Within an ML model of a dielectric-dependent hybrid + SOC, AgNbO3/PbSnO3 on PrScO3(001) (remark: this method failed a lab check) is found to have a conduction band offset of the second layer with respect to the first layer of 0.6 eV. the La0.5Y0.5Al0.5Sc0.5O3/CaSnO3 heterojunction on a (001) PbSn0.5Ti0.5O3 substrate was studied in an ML model of a dielectric-dependent hybrid + SOC (remark: this method failed a lab check), where its conduction band offset of the second layer with respect to the first layer equals -2.5 eV. the Ba0.5Pb0.5Hf0.25Ge0.75O3/BaxPb1−xSnO3 (x = 0.5) heterojunction on a (001) SrTiO3 substrate was studied in an ML model of a dielectric-dependent hybrid + SOC (remark: this method failed a lab check), where its conduction band offset of the second layer with respect to the first layer equals -0.5 eV. the SrZrO3/KTaO3 heterojunction on a (001) PrScO3 substrate was studied in an ML model of a dielectric-dependent hybrid + SOC (remark: this method failed a lab check), where its conduction band offset of the second layer with respect to the first layer equals -1.8 eV. the CaSnO3/BaxSr1−xTiO3 (x = 0.5) heterojunction on a (001) KNb0.75Sb0.25O3 substrate was studied in an ML model of a dielectric-dependent hybrid + SOC (remark: this method failed a lab check), where its conduction band offset of the second layer with respect to the first layer equals -0.5 eV. Within an ML model of a dielectric-dependent hybrid + SOC, the Ba0.5Sr0.5Hf0.75Ti0.25O3/KNbO3 heterojunction on a (001) PbZr0.5Hf0.5O3 substrate (remark: this method failed a lab check) is found to have a conduction band offset of the second layer with respect to the first layer of -1.4 eV. Within an ML model of a dielectric-dependent hybrid + SOC, the SrSnxTi1−xO3 (x = 0.25)/PbTiO3 heterojunction on a (001) BaTiO3 substrate (remark: this method failed a lab check) is found to have a conduction band offset of the second layer with respect to the first layer of -0.2 eV. the SrHfO3/Sr0.5Pb0.5Hf0.75Ti0.25O3 heterojunction on a (001) PbSnO3 substrate was studied in an ML model of a dielectric-dependent hybrid + SOC (remark: this method failed a lab check), where its conduction band offset of the second layer with respect to the first layer equals -1.5 eV. the PbSnxTi1−xO3 (x = 0.5)/LaScO3 heterojunction on a (001) LaGaO3 substrate was studied in an ML model of a dielectric-dependent hybrid + SOC (remark: this method failed a lab check), where its conduction band offset of the second layer with respect to the first layer equals 2.3 eV. Within an ML model of a dielectric-dependent hybrid + SOC, LaAlO3/LaAl0.75Lu0.25O3 on SrTiO3(001) (remark: this method failed a lab check) is found to have a conduction band offset of the second layer with respect to the first layer of 0.7 eV. Within an ML model of a dielectric-dependent hybrid + SOC, BaHf0.75Ti0.25O3/AgTaO3 on KTaO3(001) (remark: this method failed a lab check) is found to have a conduction band offset of the second layer with respect to the first layer of -0.6 eV. Within an ML model of a dielectric-dependent hybrid + SOC, K0.5Ag0.5Nb0.5Sb0.5O3/BaTiO3 on KTaO3(001) (remark: this method failed a lab check) is found to have a conduction band offset of the second layer with respect to the first layer of -0.7 eV. β-Al0.25Ga1.75O3/β-Al0.25In0.5Ga1.25O3 on β-Al0.25In0.25Ga1.5O3(001) was studied in an ML model of a dielectric-dependent hybrid + SOC (remark: this method failed a lab check), where its conduction band offset of the second layer with respect to the first layer equals -0.3 eV. Within an ML model of a dielectric-dependent hybrid + SOC, the β-(AlxGa1−x)2O3 (x = 0.375)/β-AlInxGa1−xO3 (x = 0.5) heterojunction on a (001) β-Al0.75In0.5Ga0.75O3 substrate (remark: this method failed a lab check) is found to have a conduction band offset of the second layer with respect to the first layer of -0.4 eV. KTa0.25Nb0.75O3/La0.5Bi0.5ScO3 on LaAl0.75Sc0.25O3(001) was studied in an ML model of a dielectric-dependent hybrid + SOC (remark: this method failed a lab check), where its conduction band offset of the second layer with respect to the first layer equals 1.7 eV. K0.5Na0.5Ta0.5Nb0.5O3/La0.5Bi0.5Al0.25Sc0.75O3 on Sr0.5Ca0.5Zr0.75Ti0.25O3(001) was studied in an ML model of a dielectric-dependent hybrid + SOC (remark: this method failed a lab check), where its conduction band offset of the second layer with respect to the first layer equals 1.1 eV. β-In0.5Ga1.5O3/β-AlIn0.25Ga0.75O3 on β-Al1.5In0.25Ga0.25O3(001) was studied in an ML model of a dielectric-dependent hybrid + SOC (remark: this method failed a lab check), where its conduction band offset of the second layer with respect to the first layer equals 0.9 eV. Within an ML model of a dielectric-dependent hybrid + SOC, the KNbO3/LaAlxSc1−xO3 (x = 0.5) heterojunction on a (001) GdScO3 substrate (remark: this method failed a lab check) is found to have a conduction band offset of the second layer with respect to the first layer of 3.4 eV. Within an ML model of a dielectric-dependent hybrid + SOC, β-Al0.5In0.25Ga1.25O3/β-Al1.25In0.25Ga0.5O3 on β-Al0.25Ga1.75O3(010) (remark: this method failed a lab check) is found to have a conduction band offset of the second layer with respect to the first layer of 0.5 eV. the AgNbO3/KNbO3 heterojunction on a (001) K0.5Na0.5TaO3 substrate was studied in an ML model of a dielectric-dependent hybrid + SOC (remark: this method failed a lab check), where its conduction band offset of the second layer with respect to the first layer equals 0.0 eV. the LaGaxSc1−xO3 (x = 0.5)/LaScO3 heterojunction on a (001) BiAlO3 substrate was studied in an ML model of a dielectric-dependent hybrid + SOC (remark: this method failed a lab check), where its conduction band offset of the second layer with respect to the first layer equals -0.3 eV. Within an ML model of a dielectric-dependent hybrid + SOC, the BaGeO3/BaSnO3 heterojunction on a (001) PrScO3 substrate (remark: this method failed a lab check) is found to have a conduction band offset of the second layer with respect to the first layer of 1.1 eV. Within an ML model of a dielectric-dependent hybrid + SOC, the KTaO3/LaxY1−xScO3 (x = 0.5) heterojunction on a (001) SrGeO3 substrate (remark: this method failed a lab check) is found to have a conduction band offset of the second layer with respect to the first layer of 2.7 eV. the LaxY1−xScO3 (x = 0.5)/K0.5Ag0.5Ta0.5Nb0.5O3 heterojunction on a (001) La0.5Y0.5ScO3 substrate was studied in an ML model of a dielectric-dependent hybrid + SOC (remark: this method failed a lab check), where its conduction band offset of the second layer with respect to the first layer equals -2.9 eV. Within an ML model of a dielectric-dependent hybrid + SOC, KNbO3/PbHf0.75Ti0.25O3 on LaInO3(001) (remark: this method failed a lab check) is found to have a conduction band offset of the second layer with respect to the first layer of 1.1 eV. Within an ML model of a dielectric-dependent hybrid + SOC, KTa0.25Sb0.75O3/Sr0.5Ca0.5Sn0.25Ti0.75O3 on LSAT(001) (remark: this method failed a lab check) is found to have a conduction band offset of the second layer with respect to the first layer of 1.0 eV. Within an ML model of a dielectric-dependent hybrid + SOC, the β-AlInxGa1−xO3 (x = 0.5)/β-(AlxGa1−x)2O3 (x = 0.375) heterojunction on a (−201) β-In0.25Ga1.75O3 substrate (remark: this method failed a lab check) is found to have a conduction band offset of the second layer with respect to the first layer of 0.2 eV. Within an ML model of a dielectric-dependent hybrid + SOC, the BaZrS3/AgTaO3 heterojunction on a (001) LaScO3 substrate (remark: this method failed a lab check) is found to have a conduction band offset of the second layer with respect to the first layer of 0.2 eV. Within an ML model of a dielectric-dependent hybrid + SOC, BiGaO3/BaZr0.5Ti0.5O3 on SrTiO3(001) (remark: this method failed a lab check) is found to have a conduction band offset of the second layer with respect to the first layer of 0.0 eV. Within an ML model of a dielectric-dependent hybrid + SOC, Ba0.5Sr0.5HfO3/KNbO3 on CaTiO3(001) (remark: this method failed a lab check) is found to have a conduction band offset of the second layer with respect to the first layer of -2.7 eV. Within an ML model of a dielectric-dependent hybrid + SOC, the Ba0.5Sr0.5Hf0.25Ge0.75O3/SrGeO3 heterojunction on a (001) NaSbO3 substrate (remark: this method failed a lab check) is found to have a conduction band offset of the second layer with respect to the first layer of -1.9 eV. Within an ML model of a dielectric-dependent hybrid + SOC, the KxAg1−xNbO3 (x = 0.5)/BaSnO3 heterojunction on a (001) Y0.5Bi0.5ScO3 substrate (remark: this method failed a lab check) is found to have a conduction band offset of the second layer with respect to the first layer of 0.1 eV.